Estimates, from a fitted model

# ML-estimated forbidden gap [eV]; ML-estimated enthalpy of formation [eV/atom]; ML-estimated Debye temperature [K]
Y0.1La1.9S3 2.6, -2.46, 294
CsSb1.88Cr0.12S4 1.7, -0.62, 168
Sr8.007Ge2.033Si0.01Y7.949Se24 2.0, -1.95, 236
Ba2CdS5 2.6, -1.47, 220
CsMgBr3 6.5, -2.00, 137
In(CuSe)3 0.9, -0.39, 215
KInSnO4 3.4, -1.96, 381
CsHgSbTe2.91S0.09 0.9, -0.46, 110
Si3Se 1.1, -0.23, 329
La0.94Sc0.06TeI 1.9, -1.74, 162
Hg7.5As4Cl3.6Br2.4 1.8, -0.44, 135
Ba2YSn0.95Si0.05O6 4.5, -3.10, 468
Sb2Te1.71Se1.29 0.35, -0.19, 176
Cc Na2In2Si0.4Ge0.6S6 3.2, -0.95, 222
IrI3 1.5, -0.22, 127
RbTaTe4Tl2 1.3, -0.53, 98.6